Machine-learning estimates, not calculations

| crystal | theory | remark | result |
|---|---|---|---|
| MgB$_{4}$(100) [Pnma]/Dy$_{2}$O$_{2}$Te(101) [I4/mmm] stack | estimated r2SCAN+rVV10 | - | separation work 1.15 J/m² |
| Pm-3m NdCd(100) on P4/mmm Sr2Nb5O9(001) | estimated r2SCAN+rVV10 | - | separation work 1.88 J/m² |
| Pb(001) on Zr-ended SrZrO3(101) (orthorhombic perovskite structure) | estimated r2SCAN+rVV10 | this method failed a lab check: a work of adhesion's change between two substrates | ideal work of separation (W$_{sep}$) 0.6 J/m² |
| TaAs(103) [I4$_{1}$md]/NiGe(101) [Pnma] stack | estimated r2SCAN+rVV10 | - | separation work 2.43 J/m² |